Machine-learning estimates, not calculations

{"compound": "wurtzite ZnO", "system": "Fe replacing a Zn atom next to substitutional Li on the Zn sublattice", "method": "ML-predicted HSE06", "defect-pair binding energy for Fe_Zn(+1) + Li_Zn(-1) → Fe_Zn–Li_Zn(0) [eV]": 0.59}
{"compound": "o-HfO2", "space_group": "Pca21", "system": "aluminum substituting for hafnium next to tin in place of one hafnium atom", "method": "surrogate HSE06", "association energy for Al_Hf(+1) + Sn_Hf(0) → Al_Hf–Sn_Hf(+1) [eV]": 0.3}
{"compound": "wurtzite GaN", "space_group": "P63mc", "system": "single C interstitial paired with the Co interstitial at nearest-neighbour distance", "method": "surrogate HSE06", "energy released by the reaction C_i(+1) + Co_i(+2) → C_i–Co_i(+3) [eV]": -0.16}
{"compound": "zinc-blende GaAs", "space_group": "F-43m", "system": "B_Ga substitutional defect adjacent to I substituting for As", "method": "ML-predicted HSE06", "fixed-charge binding energy (q = +2) [eV]": 0.02}
{"compound": "zircon-type ZrSiO4", "system": "complex of the Ba-on-Si substitution and the Mn-on-Zr substitution at nearest-neighbour separation", "method": "ML-predicted HSE06", "binding energy (positive if they attract) (Ba_Si(-1) + Mn_Zr(0) → Ba_Si–Mn_Zr(-1)) [eV]": 1.28}
{"compound": "bixbyite In2O3", "system": "Be_In substitutional defect as a nearest neighbour of N substituting for O", "method": "ML-predicted HSE06", "energy lowering upon pairing, Be_In(0) + N_O(+4) → Be_In–N_O(+4) [eV]": 2.97}
{"compound": "alpha-Al2O3", "space_group": "R-3c", "system": "nearest-neighbour configuration of the O vacancy and an interstitial Li atom", "method": "surrogate HSE06", "binding energy with pair and constituents neutral [eV]": 2.6}
{"compound": "wurtzite BeO", "space_group": "P63mc", "system": "interstitial K and Nb occupying one Be site side by side", "method": "ML-estimated HSE06", "energy lowering upon pairing, Nb_Be(-2) + K_i(+1) → Nb_Be–K_i(-1) [eV]": 2.51}
{"compound": "bulk hexagonal BN", "system": "carbon at a nitrogen site paired with an extra, interstitial nickel atom", "method": "estimated HSE06", "pair binding energy for a Fermi level at the conduction band's bottom [eV]": 0.38}
{"compound": "zinc-blende InP", "space_group": "F-43m", "system": "complex of Zr on the In sublattice and B substituting for In at nearest-neighbour separation", "method": "estimated HSE06", "defect-pair binding energy for B_In(0) + Zr_In(+1) → B_In–Zr_In(+1) [eV]": -0.02}
{"compound": "zinc-blende ZnSe", "system": "S on Se's site next to Y on Zn's site", "method": "estimated HSE06", "neutral binding energy [eV]": 0.14}
{"compound": "CuAu-type InGaAs2", "system": "Mn_Ga-Re_Ga pair, an ordered alloy", "method": "ML-predicted HSE06", "binding energy with pair and constituents neutral [eV]": 0.75}
{"compound": "tetragonal SrTiO3", "space_group": "I4/mcm", "system": "Mg-on-Ti substitution with Ge substituting for Ti as its nearest neighbour", "method": "surrogate HSE06", "reaction energy gain for Ge_Ti(0) + Mg_Ti(0) → Ge_Ti–Mg_Ti(0) [eV]": 0.13}
{"compound": "β-Ga2O3", "space_group": "C2/m", "system": "Cl_i-H_i complex", "method": "ML-HSE06", "binding energy with pair and constituents neutral [eV]": 1.57}
{"compound": "monoclinic ZrO2", "space_group": "P21/c", "system": "Sb on Zr's site next to interstitial Mn", "method": "estimated HSE06", "neutral binding energy [eV]": 0.96}
{"compound": "anatase TiO2", "system": "complex of the Mg-on-Ti substitution and Re occupying one Ti site at nearest-neighbour separation", "method": "estimated HSE06", "reaction energy gain for Mg_Ti(-2) + Re_Ti(+3) → Mg_Ti–Re_Ti(+1) [eV]": 0.77}
{"compound": "α-quartz SiO2", "system": "Y on Si's site next to interstitial H", "method": "ML-predicted HSE06", "binding energy (positive if they attract) (Y_Si(-1) + H_i(+1) → Y_Si–H_i(0)) [eV]": 2.27}
{"compound": "C", "space_group": "Fd-3m", "system": "P on C's site next to interstitial Co", "method": "estimated HSE06", "Fermi-level-dependent binding energy at the valence band's top [eV]": -1.5}
{"compound": "orthorhombic Si2N2O", "system": "B on Si's site next to La on Si's site", "method": "estimated HSE06", "pair binding energy for a Fermi level at the conduction band's bottom [eV]": -0.24}
{"compound": "β-Si3N4", "system": "nearest-neighbour configuration of the Fe interstitial and substitutional Mn on the Si site", "method": "ML-predicted HSE06", "energy released by the reaction Mn_Si(-2) + Fe_i(-1) → Mn_Si–Fe_i(-3) [eV]": 0.59}
{"compound": "SiGe, ordered as zinc blende (the real alloy is random)", "system": "single C atom replacing Si as a nearest neighbour of a single Mg atom replacing Si", "method": "estimated HSE06", "association energy for C_Si(0) + Mg_Si(-1) → C_Si–Mg_Si(-1) [eV]": 0.33}
{"compound": "diamond cubic Si", "system": "Pt at a Si site paired with a N interstitial", "method": "ML-HSE06", "binding energy (positive if they attract) (between neutral defects) [eV]": 1.47}
{"compound": "Hf0.5Zr0.5O2 in hafnia's polar orthorhombic form, with Hf and Zr in alternate (001) planes", "system": "nearest-neighbor pair of a Co interstitial and I on the O site", "method": "estimated HSE06", "energy lowering upon pairing, I_O(+1) + Co_i(+2) → I_O–Co_i(+3) [eV]": -0.16}
{"compound": "4H-SiC", "space_group": "P63mc", "system": "single C vacancy paired with Sb on the Si sublattice at nearest-neighbour distance", "method": "estimated HSE06", "pair binding energy at total charge +2 [eV]": 0.95}
{"compound": "fluorite CaF2", "system": "complex of an Y_Ca substitution and interstitial Ni", "method": "ML-HSE06", "charge-conserving binding energy for Y_Ca(+1) + Ni_i(-1) → Y_Ca–Ni_i(0) [eV]": 0.97}
{"compound": "hexagonal La2O3", "space_group": "P-3m1", "system": "Y atom occupying a La site beside Be in place of one La atom", "method": "estimated HSE06", "binding energy for Be_La(-2) + Y_La(-1) → Be_La–Y_La(-3) [eV]": 0.2}
{"compound": "bixbyite Y2O3", "system": "substitutional carbon on the oxygen sublattice next to a potassium atom occupying an yttrium site", "method": "estimated HSE06", "binding energy (positive if they attract) (between neutral defects) [eV]": 5.72}
{"compound": "2H-MoS2", "space_group": "P63/mmc", "system": "Co_i-Ni_i complex", "method": "ML-predicted HSE06", "binding energy (positive if they attract) (Fermi level at mid-gap) [eV]": 0.01}
{"compound": "zinc-blende GaP", "system": "H interstitial as a nearest neighbour of the Ta-on-Ga substitution", "method": "ML-predicted HSE06", "energy released by the reaction Ta_Ga(0) + H_i(-1) → Ta_Ga–H_i(-1) [eV]": 0.67}
{"compound": "bixbyite Sc2O3", "system": "Li_Sc-Se_O pair", "method": "surrogate HSE06", "complex binding energy, Li_Sc(-2) + Se_O(+2) → Li_Sc–Se_O(0) [eV]": 2.54}
{"compound": "diamond-cubic Ge", "space_group": "Fd-3m", "system": "extra, interstitial oxygen atom next to an oxygen atom at an interstitial site", "method": "estimated HSE06", "binding energy (positive if they attract) (O_i(0) + O_i(0) → O_i–O_i(0)) [eV]": 0.6}
{"compound": "hafnon (HfSiO4)", "system": "empty Hf lattice site directly beside the Te-on-O substitution", "method": "surrogate HSE06", "energy gain upon Te_O(0) + v_Hf(-2) → Te_O–v_Hf(-2) [eV]": 5.43}